Machine-learning estimates, not calculations

1. baddeleyite (zirconium dioxide), La_Zr–Clᵢ center: ML-estimated HSE06 hybrid DFT binding energy (positive if they attract) (La_Zr(-1) + Cl_i(0) → La_Zr–Cl_i(-1)) 0.54 eV
2. HZO (HfZrO₄) [Pc, #7], Ga_Hf–Sc_Hf center, an ordered alloy: ML-estimated HSE06 hybrid DFT binding energy (positive if they attract) (between neutral defects) 0.82 eV